# Machine-learning estimates for known or invented materials

Formula, Space group, System, Theory, Workfunction [eV]
orthorhombic CdAuZr, Cmcm, (111) slab, ML-r2SCAN, 4.0
trigonal Mo2Fe, P-3m1, (21-30) slab, ML-r2SCAN, 4.3
orthorhombic NiNb5, Cmmm, (133) slab, ML-r2SCAN, 4.1
monoclinic Ru2Sm2La, C2/c, (111) slab, ML-r2SCAN, 2.7